Machine-learning estimates, not calculations

Crystal, Method, Remark, Work of separation per unit area [J/m2]
1:2 ordered perovskite Ba₃MgNb₂O₉(101̄2)/rhombohedral SrCN₂(112̄0) interface, surrogate r2SCAN+rVV10, -, 1.28
hexagonal NbAu₂(101̄0)/orthorhombic KO(111) interface, surrogate r2SCAN+rVV10, this method failed a lab check: work of separation, 3.65
Im-3m Mo(111) on P63mc ZnS(0001)B, surrogate r2SCAN+rVV10, this method failed a lab check: work of separation, 2.34
hexagonal NbN(101̄2)/cubic TiN(100) interface, surrogate r2SCAN+rVV10, -, 3.34
rhombohedral PdCoO₂(011̄2)/cubic PbSe(110) interface, surrogate r2SCAN+rVV10, this method failed a lab check: work of separation, 1.14
tetragonal TiH₂(101)/hexagonal Pd₂Si(101̄0) interface, surrogate r2SCAN+rVV10, -, 2.23
cubic YSe(100)/hcp Lu(101̄0) interface, surrogate r2SCAN+rVV10, -, 1.51
hexagonal ZrNi₃(101̄0)/cubic GaP(100) interface, surrogate r2SCAN+rVV10, this method failed a lab check: work of separation, 2.97
TaN(101̄0) (P6̄2m)/monoclinic HfZrO₄(102) [ferroelectric hafnia (210)] interface, surrogate r2SCAN+rVV10, this method failed a lab check: work of separation, 3.04
pyrochlore Bi₂Ru₂O₇(111)/hexagonal Ti₅Si₃(0001) interface, surrogate r2SCAN+rVV10, -, 4.93
rock-salt MgO(100)/zinc-blende ZnTe(100) interface, surrogate r2SCAN+rVV10, -, 0.59
P42/mnm MoO2(100) on Pbcm TlF(100), surrogate r2SCAN+rVV10, this method failed a lab check: work of separation, 0.43
bcc Li(111)/tetragonal TiAl(101) interface, surrogate r2SCAN+rVV10, -, 1.79
CsCl-type SmRh(100)/cubic BaF₂(110) interface, surrogate r2SCAN+rVV10, this method failed a lab check: work of separation, 0.92
Pna21 MgSiN2(100) on Pmc21 AlGaN2(010) [wurtzite (10-10)], surrogate r2SCAN+rVV10, -, 4.13
Pnnm CrB4(001) on P-31m Ta2N(11-2-1), surrogate r2SCAN+rVV10, -, 4.54
Pm-3m Fe4N(110) on Cmmm Ta5B6(010), surrogate r2SCAN+rVV10, -, 5.43
hexagonal V₂AlC(0001)/B2 TiRe(100) interface, surrogate r2SCAN+rVV10, -, 5.83
tetragonal W₂B(101)/cubic LuS(100) interface, surrogate r2SCAN+rVV10, -, 3.07
Fm-3m LaMg3(100) on F-43m GaP(110), surrogate r2SCAN+rVV10, this method failed a lab check: work of separation, 1.75
zircon-type TaBO₄(110)/orthorhombic YAlO₃(110) interface, surrogate r2SCAN+rVV10, -, 1.27
F-43m ZnTe(110) on P-43m Cu3VS4(110), surrogate r2SCAN+rVV10, -, 0.64
Fm-3m YB12(111) on R-3m MgB9N(0001), surrogate r2SCAN+rVV10, this method failed a lab check: work of separation, 5.68
Fm-3m HfC(100) on P63/mmc Tc(0001), surrogate r2SCAN+rVV10, -, 3.57